{"compound": "AlSb–Al0.4375Ga0.5625As0.25Sb0.75 heterointerface, coherently strained to (001)-oriented InP", "method": "ML-HSE06 + SOC", "remark": "this method failed a lab check", "valence band offset (first layer relative to the second layer) [eV]": -0.05}
{"compound": "a-Dy0.6Mg0.4O0.95N0.24/GaN", "method": "ML-r2SCAN with hybrid band edges", "remark": "a learned potential made the glass; this method failed a lab check; 4f levels left out", "conduction band offset (insulator relative to the semiconductor) [eV]": 0.86}
{"compound": "As2Co2O8Pb", "space_group": "R-3, No. 148", "system": "(10-10) slab", "method": "ML-r2SCAN+U", "VBM depth below vacuum [eV]": 6.52}
{"compound": "AgF12Fr2Mn3", "space_group": "C2/c, No. 15", "method": "ML-r2SCAN+U", "conduction-band effective mass [m_0]": 5.0}